Machine-learning estimates, not calculations

A complex of a substitutional Te impurity at the O site and a substitutional Sn impurity at the Hf site in monoclinic hafnia [P21/c] was studied in ML-estimated HSE06 (remark: shallow levels aren't counted), where its trap level Et − Ev (8+/6+) equals 0.25 eV. A complex of an O vacancy and a substitutional Sb impurity at the Al site in θ-aluminum oxide [C2/m] was studied in surrogate HSE06 (remark: shallow levels aren't counted), where its trap level Et − Ev (+/0) equals 4.14 eV.